Estimates, from a fitted model

For each compound: ML-estimated stiffness coefficient C11 [GPa]; ML-estimated heat conductivity [W/(m K)]; ML-estimated atomic volume [Å^3]
rubidium cesium nickel chloride Rb0.95Cs0.05NiCl3 = 36.9, 1.06, 25
P0.94As0.06 = 121, 9.5, 20
BaS2IF13 = 14.8, 0.80, 17.4
intermetallic Sm2Ru5Pb9 = 137, 6.6, 23
barium molybdenum oxide Ba3MoO6 = 133, 1.27, 16.8
Si6.32Sn0.64Sb0.16W0.88 = 217, 9.1, 16.6
F2 = 6.3, 2.33, 15.2
intermetallic Pd2V3 [I4/mmm] = 271, 26.0, 14.1
cesium tantalum lead oxide CsTaPb3O9 = 135, 1.65, 16.8
intermetallic CdRh [Pm-3m] = 201, 93, 16.2
CeRu4In12 = 153, 4.79, 22
Cu5SiB2 = 236, 36.1, 10.6
MnBr [F-43m] = 38.1, 2.65, 25
lanthanum phosphide La5P3 [I4/mcm] = 113, 6.8, 28
Ge0.98Si0.02O2 = 123, 21.5, 12.1
GdHf2Fe = 133, 10.6, 21